Surrogate-model predictions

With surrogate r²SCAN+rVV10, we obtain for Ti$_{3}$AlN(100) with a HfC(100) overlayer an ideal work of separation (W$_{sep}$) of 2.39 J m-2. Calculations on MoO$_{3}$(100) with a La$_{2}$O$_{2}$Se(0001) overlayer with surrogate r²SCAN+rVV10 yield an ideal work of separation (W$_{sep}$) of 0.65 J m-2. With surrogate r²SCAN+rVV10, we obtain for YPtSb(100) with a TiAlN$_{2}$(001) [rock salt (100)] overlayer (remark: this method failed a lab check: work of separation) an ideal work of separation (W$_{sep}$) of 1.76 J m-2. Calculations on RuO$_{2}$(100) with a Cu(111) overlayer with surrogate r²SCAN+rVV10 yield an ideal work of separation (W$_{sep}$) of 2.03 J m-2. Calculations on hexagonal GaN(11$\bar{2}$0) with a CsAgO(110) overlayer with surrogate r²SCAN+rVV10 yield an ideal work of separation (W$_{sep}$) of 0.55 J m-2. With surrogate r²SCAN+rVV10, we obtain for hexagonal La(0001) with an AuSn(10$\bar{1}$0) overlayer an ideal work of separation (W$_{sep}$) of 2.74 J m-2. Calculations on SrTiO$_{3}$(110) with a Mg$_{2}$Si(110) overlayer with surrogate r²SCAN+rVV10 yield an ideal work of separation (W$_{sep}$) of 1.51 J m-2. Calculations on SrP(10$\bar{1}$0) with a PbI$_{2}$(0001) overlayer with surrogate r²SCAN+rVV10 yield an ideal work of separation (W$_{sep}$) of 0.61 J m-2. With surrogate r²SCAN+rVV10, we obtain for NaInSe$_{2}$(11$\bar{2}$0) with a BaSnO$_{3}$(110) overlayer an ideal work of separation (W$_{sep}$) of 1.38 J m-2. With surrogate r²SCAN+rVV10, we obtain for SrP(10$\bar{1}$0) with a Ti$_{3}$AlN(110) overlayer (remark: this method failed a lab check: work of separation) an ideal work of separation (W$_{sep}$) of 2.35 J m-2. Calculations on Pm-3m LaPb3(110) on P2/c InTaO4(010) with surrogate r²SCAN+rVV10 (remark: this method failed a lab check: work of separation) yield an ideal work of separation (W$_{sep}$) of 1.46 J m-2. Calculations on Pnma SnSe(100) on R-3m KLaTe2(01-12) with surrogate r²SCAN+rVV10 yield an ideal work of separation (W$_{sep}$) of 0.27 J m-2. Calculations on Cr(111) with a Li(110) overlayer with surrogate r²SCAN+rVV10 yield an ideal work of separation (W$_{sep}$) of 2.08 J m-2. Calculations on Bi(0001) on MgF2(110) (rutile structure) with surrogate r²SCAN+rVV10 (remark: this method failed a lab check: a work of adhesion's change between two substrates) yield a separation work of 0.25 J m-2. With surrogate r²SCAN+rVV10, we obtain for PbTi$_{3}$O$_{7}$(001) with an Y$_{4}$C$_{5}$(110) overlayer (remark: this method failed a lab check: work of separation) an ideal work of separation (W$_{sep}$) of 2.25 J m-2. Calculations on Cmcm CaAg(111) on I-42d CuBSe2(110) with surrogate r²SCAN+rVV10 (remark: this method failed a lab check: work of separation) yield an ideal work of separation (W$_{sep}$) of 1.09 J m-2. Calculations on SrMoO$_{4}$(001) with a CaMoO$_{4}$(001) overlayer with surrogate r²SCAN+rVV10 yield an ideal work of separation (W$_{sep}$) of 1.4 J m-2. Calculations on P63/mmc Tb(0001) on Pm-3m VTc(110) with surrogate r²SCAN+rVV10 yield an ideal work of separation (W$_{sep}$) of 3.58 J m-2. With surrogate r²SCAN+rVV10, we obtain for MgSiAs$_{2}$(101) with a SnF$_{3}$(100) overlayer an ideal work of separation (W$_{sep}$) of 0.85 J m-2. With surrogate r²SCAN+rVV10, we obtain for Zn$_{2}$SnO$_{4}$(101) [spinel (111)] with a FePt(001) overlayer (remark: this method failed a lab check: work of separation) an ideal work of separation (W$_{sep}$) of 1.9 J m-2. With surrogate r²SCAN+rVV10, we obtain for YNi$_{2}$(111) with a MgPd(111) overlayer an ideal work of separation (W$_{sep}$) of 2.87 J m-2. With surrogate r²SCAN+rVV10, we obtain for tetragonal HfO$_{2}$(101) with a NbSb$_{2}$(10$\bar{1}$) overlayer (remark: this method failed a lab check: work of separation) an ideal work of separation (W$_{sep}$) of 0.44 J m-2. Calculations on Fm-3m VH2(111) on I4/mcm Hf2Si(101) with surrogate r²SCAN+rVV10 yield an ideal work of separation (W$_{sep}$) of 2.79 J m-2. With surrogate r²SCAN+rVV10, we obtain for BaSiO$_{3}$(001) with a SrHg(110) overlayer (remark: this method failed a lab check: work of separation) an ideal work of separation (W$_{sep}$) of 0.93 J m-2. Calculations on CoB(001) with a TiW(100) [bcc (100)] overlayer with surrogate r²SCAN+rVV10 yield an ideal work of separation (W$_{sep}$) of 4.88 J m-2. Calculations on Pnma TiSi(001) on Pmn21 Cu2HgSiSe4(110) with surrogate r²SCAN+rVV10 (remark: this method failed a lab check: work of separation) yield an ideal work of separation (W$_{sep}$) of 1.19 J m-2. Calculations on P63/mmc Ti2AlC(0001) on P3121 IrGe4(0001) with surrogate r²SCAN+rVV10 yield an ideal work of separation (W$_{sep}$) of 4.24 J m-2. With surrogate r²SCAN+rVV10, we obtain for Rh(001) in contact with TaN-terminated TaN(10$\bar{1}$1) (tungsten carbide structure) (remark: this method has passed no lab check, and failed one on pairs that react) a separation work of 4.37 J m-2. With surrogate r²SCAN+rVV10, we obtain for Pd(100) with a ScS(100) overlayer an ideal work of separation (W$_{sep}$) of 2.93 J m-2. Calculations on VIr$_{3}$(111) with a Pa(101) overlayer with surrogate r²SCAN+rVV10 yield an ideal work of separation (W$_{sep}$) of 5.28 J m-2. With surrogate r²SCAN+rVV10, we obtain for AlB$_{2}$(0001) with a LaGa$_{2}$(0001) overlayer an ideal work of separation (W$_{sep}$) of 3.09 J m-2. Calculations on Hf$_{2}$Te(001) with a MnGa(001) overlayer with surrogate r²SCAN+rVV10 yield an ideal work of separation (W$_{sep}$) of 2.03 J m-2.